# Properties predicted by machine learning for real and hypothetical materials

Within ML-r2SCAN+rVV10, amorphous TeO$_{2}$-La$_{2}$O$_{3}$-HfO$_{2}$ (molar ratio 65.9:15.6:18.5) (remark: a learned potential made the glass) is found to have a ΔE$_{f}$ of -2.22 eV/atom.
Within ML-r2SCAN+rVV10, amorphous HfO$_{2}$-La$_{2}$O$_{3}$-SiO$_{2}$ (molar ratio 82.7:11.7:5.6) (remark: a learned potential made the glass) is found to have a ΔE$_{f}$ of -3.73 eV/atom.
Within ML-r2SCAN+rVV10, amorphous Si34Hf18Te48 (remark: a learned potential made the glass) is found to have a ΔE$_{f}$ of -0.23 eV/atom.
amorphous N55Mg25Ni12H8 at 2.983 g/cm³ was studied in ML-r2SCAN+rVV10 (remark: a learned potential made the glass), where its ΔE$_{f}$ equals -0.25 eV/atom.
amorphous Se$_{37}$Te$_{34}$In$_{21}$Sb$_{8}$ was studied in ML-r2SCAN+rVV10 (remark: a learned potential made the glass), where its ΔE$_{f}$ equals -0.26 eV/atom.
amorphous Sn57Si26Hf13In4 oxide was studied in ML-r2SCAN+rVV10 (remark: a learned potential made the glass), where its ΔE$_{f}$ equals -2.27 eV/atom.
amorphous Co$_{60}$Cr$_{27}$B$_{13}$ was studied in ML-r2SCAN meta-GGA (remark: a learned potential made the glass), where its ΔE$_{f}$ equals 0.18 eV/atom.
Within ML-r2SCAN+rVV10, amorphous TiO$_{2}$-doped SiO$_{2}$ (3 mol% TiO$_{2}$) (remark: a learned potential made the glass) is found to have a ΔE$_{f}$ of -2.99 eV/atom.
Within ML-r2SCAN+rVV10, amorphous Si$_{0.87}$Ca$_{0.13}$O$_{1.65}$N$_{0.14}$ (remark: a learned potential made the glass) is found to have a ΔE$_{f}$ of -2.83 eV/atom.
Within ML-r2SCAN+rVV10, amorphous Ge68H28Hf4 at 2.216 g/cm³ (remark: a learned potential made the glass) is found to have a ΔE$_{f}$ of 0.20 eV/atom.
amorphous Te$_{57}$As$_{30}$Sb$_{13}$ was studied in ML-r2SCAN+rVV10 (remark: a learned potential made the glass), where its ΔE$_{f}$ equals 0.09 eV/atom.
amorphous Sc$_{2}$O$_{3}$-Al$_{2}$O$_{3}$-ZrO$_{2}$ (molar ratio 62.2:18:19.8) was studied in ML-r2SCAN+rVV10 (remark: a learned potential made the glass), where its ΔE$_{f}$ equals -3.66 eV/atom.
Within ML-r2SCAN meta-GGA, amorphous Fe$_{67}$B$_{26}$Zr$_{7}$ (remark: a learned potential made the glass) is found to have a ΔE$_{f}$ of -0.04 eV/atom.
Within ML-r2SCAN+rVV10, amorphous Nb$_{2}$O$_{5}$-Ga$_{2}$O$_{3}$-HfO$_{2}$-WO$_{3}$ (molar ratio 41.7:15.7:26.8:15.7) (remark: a learned potential made the glass) is found to have a ΔE$_{f}$ of -2.77 eV/atom.
amorphous Se$_{52}$Te$_{33}$Ag$_{15}$ was studied in ML-r2SCAN+rVV10 (remark: a learned potential made the glass), where its ΔE$_{f}$ equals 0.06 eV/atom.
Within ML-r2SCAN+rVV10, amorphous Si$_{0.73}$Ge$_{0.27}$O$_{1.41}$N$_{0.4}$ (remark: a learned potential made the glass) is found to have a ΔE$_{f}$ of -2.17 eV/atom.